Q: What does ML-r2SCAN on a learned potential's paths give for Ra_i migration in RaNb2O6 (radium niobium oxide) (C2/m, No. 12) (ion charge: 2, path: the easiest)?
A: The migration barrier is 1.6 eV.

Q: What does ML-r2SCAN on a learned potential's paths give for migration of the tin vacancy in Sn4O7 (tin oxide) (P2/m, No. 10) (ion charge: 2, path: the easiest)?
A: The migration barrier is 2.0 eV.

Q: What does ML-r2SCAN on a learned potential's paths give for Li_i migration in Cs2LiAlAs2 (cesium lithium aluminum arsenide) (Cmce, No. 64) (ion charge: 2, path: the easiest)?
A: The migration barrier is 0.4 eV.

Q: What does ML-r2SCAN on a learned potential's paths give for Cr_i migration in BaCrO4 (barium chromium oxide) (P2_1/c, No. 14) (ion charge: 2, path: the easiest)?
A: The migration barrier is 1.0 eV.

Q: What does ML-r2SCAN on a learned potential's paths give for migration of the oxygen vacancy in BaZrO3 (barium zirconium oxide) (Pnma, No. 62) (ion charge: -2, path: the easiest)?
A: The migration barrier is 0.6 eV.

Q: What does ML-r2SCAN on a learned potential's paths give for Mn_i migration in Mn2MoO6 (manganese molybdenum oxide) (Cm, No. 8) (ion charge: 2, path: the easiest)?
A: The migration barrier is 1.0 eV.

Task: estimate the ML-r2SCAN+rVV10 on a learned potential's paths result for Ag migration by the vacancy mechanism in AgZnAlSe3 (Cm) (charge: 1, path: the easiest).
Answer: migration barrier 0.5 eV

Task: estimate the ML-r2SCAN on a learned potential's paths result for Al_i migration in intermetallic Mn2Al3In3 (P6_3/mcm, No. 193) (path: the easiest).
Answer: migration barrier 0.5 eV

Q: What does ML-r2SCAN on a learned potential's paths give for Tl_i migration in Se5 Si2 Tl2 (Cmcm, No. 63) (ion charge: 1, path: the easiest)?
A: The migration barrier is 0.3 eV.

Task: estimate the ML-r2SCAN on a learned potential's paths result for migration of the oxygen vacancy in PbWO4 (lead tungsten oxide) (P2_13, No. 198) (ion charge: -2, path: the easiest).
Answer: migration barrier 0.5 eV

Q: What does ML-r2SCAN+rVV10 on a learned potential's paths give for migration of the manganese vacancy in MnCdTe2 (manganese cadmium telluride) (Pm, No. 6) (ion charge: 2, path: the easiest)?
A: The migration barrier is 0.8 eV.

Task: estimate the ML-r2SCAN on a learned potential's paths result for Bi_i migration in Bi (Fd-3m, No. 227) (path: the easiest).
Answer: migration barrier 0.0 eV

Task: estimate the ML-HSE06 on a learned potential's paths result for Sr_i migration in SrMoRuO6 (strontium molybdenum ruthenium oxide) (C2/m, No. 12) (ion charge: 2, path: the easiest).
Answer: migration barrier 0.9 eV

Q: What does ML-r2SCAN on a learned potential's paths give for O_i migration in BiGa8O7 (bismuth gallium oxide) (Cmmm, No. 65) (path: the easiest)?
A: The migration barrier is 1.0 eV.

Task: estimate the ML-r2SCAN on a learned potential's paths result for migration of the iron vacancy in intermetallic Fe3Sr (P6_3/mmc, No. 194) (path: the easiest).
Answer: migration barrier 0.9 eV

Q: What does ML-HSE06 on a learned potential's paths give for Sr migration by the vacancy mechanism in SrNiF4 (Cmc21) (charge: 2, path: the easiest)?
A: The migration barrier is 1.5 eV.

Task: estimate the ML-r2SCAN+U on a learned potential's paths result for migration of the calcium vacancy in Ca2VO4 (calcium vanadium oxide) (I4_1/amd, No. 141) (ion charge: 2, path: the easiest).
Answer: migration barrier 0.9 eV

Task: estimate the ML-HSE06 on a learned potential's paths result for migration of the oxygen vacancy in Cl2 O2 W1 (Cc, No. 9) (ion charge: -2, path: the easiest).
Answer: migration barrier 0.8 eV

Task: estimate the ML-r2SCAN on a learned potential's paths result for Zn_i migration in MgZn4Se5 (magnesium zinc selenide) (I-4m2, No. 119) (ion charge: 2, path: the easiest).
Answer: migration barrier 0.6 eV

Task: estimate the ML-r2SCAN on a learned potential's paths result for migration of the sulfur vacancy in Ba2CrTaS6 (barium chromium tantalum sulfide) (C2/m, No. 12) (ion charge: -2, path: the easiest).
Answer: migration barrier 0.8 eV

Q: What does ML-r2SCAN on a learned potential's paths give for migration of the oxygen vacancy in CdH22C32S2N2O7 (P-1, No. 2) (ion charge: -2, path: the easiest)?
A: The migration barrier is 1.2 eV.

Task: estimate the ML-r2SCAN on a learned potential's paths result for Cu_i migration in Cu1 Ge3 Ni2 O9 (P4_2, No. 77) (path: the easiest).
Answer: migration barrier 0.6 eV

Task: estimate the ML-r2SCAN on a learned potential's paths result for migration of the tantalum vacancy in intermetallic Ta11Ru4 (Fm-3m, No. 225) (path: the easiest).
Answer: migration barrier 1.3 eV

Task: estimate the ML-r2SCAN+rVV10 on a learned potential's paths result for migration of the sulfur vacancy in P2 S3 (Pnma, No. 62) (ion charge: -2, path: the easiest).
Answer: migration barrier 0.7 eV